Ca$_{2}$NiZn$_{2}$ (#12), (3 1 $\bar{1}$) face by ML-r2SCAN -> work function φ 3.12 eV
AuInGa$_{2}$ (#11), (1 0 1) face by ML-r2SCAN -> work function φ 4.19 eV
Co$_{2}$NiGe$_{3}$ (#19), (1 1 0) face by ML-r2SCAN -> work function φ 4.83 eV
TaNb$_{3}$PdW (#164), (0001) face by ML-r2SCAN -> work function φ 4.14 eV
Y$_{4}$NiBi (#38), (1 4 0) face by ML-r2SCAN -> work function φ 3.24 eV
W$_{6}$RhAl (#200), (3 2 1) face by ML-r2SCAN -> work function φ 4.38 eV
Ti$_{2}$Pt$_{7}$Sb (#12), (2 0 $\bar{1}$) face by ML-r2SCAN -> work function φ 4.89 eV
Zr$_{35}$Al$_{14}$Fe$_{3}$Ge$_{8}$ (#69), (0 0 1) face by ML-r2SCAN -> work function φ 3.60 eV